Estimates, from a fitted model

For each compound: ML-estimated band-gap energy [electron-volts]; ML-estimated melting point T_m [kelvins]; ML-estimated Debye characteristic temperature [kelvin]; ML-estimated atomic volume Ω [Å³]; ML-estimated formation enthalpy [eV/atom]
LaDySe3 (Pnma, no. 62): 1.54 1825 230 27 -2.2
Na3CrS4: 1.72 941 250 22 -1.0
Ga0.9Al0.1SnAsSe: 0.94 1010 226 25 -0.42
MnSbClO2: 3.02 1024 260 17.6 -1.6
Al0.1Cd0.77Sb0.23Te0.9: 1.17 1021 162 33 -0.41
BaLa2NiO5: 2.33 2165 333 15.1 -3.0
Ho4AlFeS9: 1.44 1648 293 21 -1.9
CuAg0.6H3.4Cl2O2: 2.70 558 245 12.8 -0.9
CoZnTe2: 1.11 1235 211 25 -0.32
Dy3AlS6 (Cmc21, no. 36): 2.99 1721 297 22 -2.1
Cu0.42Bi1.4Sb0.6Se3: 0.66 888 167 27 -0.31
K3InAs2: 0.95 991 193 33 -0.56
Sc1.5Sb0.5Te2.34S0.66: 0.58 1365 220 28 -1.2
CsIn4GeAsS11: 2.43 1073 218 26 -0.71
Mg0.8Hg0.2Se: 2.18 1419 215 26 -1.2
Cd2K5Sb3: 0.96 911 164 38 -0.46